Estimated by a model fitted to DFT

[ML-estimated HSE06] polar orthorhombic HfO2, Ag on Hf's site next to Ti on Hf's site (remark: shallow levels aren't counted): transition level below conduction band (-4/-5) = 0.38 eV
[ML-HSE06] 4H-SiC, Bi on C's site next to Ga on C's site: fixed-charge binding energy (q = -2) = -0.11 eV